Note: every value here is a machine-learned estimate of the named method's result; none was calculated or measured. Some random noise has been added.

Modelling the gold(111)/ruthenium dioxide (110) boundary decorated with 6.8e14 atoms/cm² of chromium (remark: this method has passed no lab check, and failed one on pairs that react) with estimated r2SCAN+rVV10, one finds that the interfacial work of separation is 1.46 J m⁻².
According to estimated DFT (r2SCAN), the interfacial work of separation for copper(001) in contact with niobium carbide (110) across an interface containing an amount of silicon equivalent to 0.17 ML (remark: not checked against measurements) equals 2.5 J m⁻².
If estimated DFT (r2SCAN) is used for copper(111) on lithium fluoride (110) with hydrogen at a dose of 1.1e15 cm^-2 where the two meet (remark: not checked against measurements), the resulting relaxed separation work (lower of the values for leaving the impurity on the film or on the substrate) is 0.09 J m⁻².
Method: estimated DFT (r2SCAN); property: work of adhesion (energy per area to part the interface into relaxed surfaces, leaving the impurity where the energy is lower); structure: an interface holding boron at 2/3 monolayer coverage between silver(111) and rhenium diboride (11-20) (remark: not checked against measurements); value: 1.34 J m⁻².
The estimated DFT (r2SCAN) number for the work of adhesion (energy per area to part the interface into relaxed surfaces, leaving the impurity where the energy is lower) of iridium(111) in contact with Al-terminated titanium aluminum carbide 312 (0001) across an interface containing carbon at a coverage of 1/3 ML (remark: not checked against measurements) is 3.53 J m⁻².
Result for cadmium(0001)/B-terminated zirconium diboride (0001) with 8.7 chlorine atoms per square nanometre between film and substrate (remark: this method has passed no lab check, and failed one on pairs that react), estimated r2SCAN+rVV10 level, relaxed work of adhesion: about 0.43 J m⁻².
According to estimated r2SCAN+rVV10, the relaxed interfacial work of separation for hafnium germanate (001) coated with gold(001), with hydrogen at 6.8 atoms per nm² at the boundary (remark: this method failed a lab check: a work of adhesion's change between two substrates) equals about 0.51 J m⁻².
